Within ML-DFT-HSE06, Os2ZrHf [Fm-3m] is found to have a predicted band gap of 0.00 eV.